Neural-network predictions for real and hypothetical materials

At the ML-HSE06 level, triclinic Cl8 Cs1 Ge2 Y1 (P$\bar{1}$) shows an estimated SOC-corrected band gap of 4.36 eV.
According to ML-HSE06, TlCo6Lu2Ta3O18 (C2/m) has an estimated SOC-corrected band gap of 3.10 eV.
According to ML-HSE06, triclinic Bi7 Ga9 O18 Se7 Zn1 (P$\bar{1}$) has an estimated SOC-corrected band gap of 2.53 eV.
At the ML-HSE06 level, trigonal Br2 Mg1 (P$\bar{3}$m1) shows an estimated SOC-corrected band gap of 5.49 eV.
At the ML-HSE06 level, NaAg2AcBi2 (P-3m1) shows an estimated SOC-corrected band gap of 0.00 eV.
At the ML-HSE06 level, rhombohedral Br8 Ca1 Cs6 (R$\bar{3}$) shows an estimated SOC-corrected band gap of 5.26 eV.
According to ML-r2SCAN, tetragonal Ag1 In1 Ir2 Ti2 (P4/mmm) has an estimated SOC-corrected band gap of 0.00 eV.
According to ML-r2SCAN, orthorhombic Ba1 Ga3 Pt1 (Cmcm) has an estimated SOC-corrected band gap of 0.00 eV.
According to ML-HSE06, triclinic C$_{12}$H$_{14}$Se$_2$S (P$\bar{1}$) has an estimated SOC-corrected band gap of 2.77 eV.
At the ML-HSE06+D3 level, orthorhombic Mo3 S5 Se1 (Cmc2$_1$) shows an estimated SOC-corrected band gap of 1.31 eV.
At the ML-r2SCAN+rVV10 level, orthorhombic Au1 Rb1 Te1 (Cmcm) shows an estimated SOC-corrected band gap of 1.69 eV.
At the ML-r2SCAN level, orthorhombic Cu4 Hf1 Pt6 Sb1 Ti1 (Cmcm) shows an estimated SOC-corrected band gap of 0.00 eV.
At the ML-HSE06 level, Na3ErBeSe4 (P-4m2) (remark: 4f levels left out) shows an estimated SOC-corrected band gap of 3.00 eV.
At the ML-r2SCAN level, Cs7BaAlSb14O46 (P-1) shows an estimated SOC-corrected band gap of 2.39 eV.
At the ML-HSE06 level, orthorhombic Bi1 Cs1 O8 W2 (Pccm) shows an estimated SOC-corrected band gap of 3.71 eV.
According to ML-r2SCAN, monoclinic Ge5 La5 Pd2 (Cm) has an estimated SOC-corrected band gap of 0.00 eV.